According to ML-r²SCAN+rVV10, cubic ZnPtCa3 [#216] has an ωp of 2.99 eV.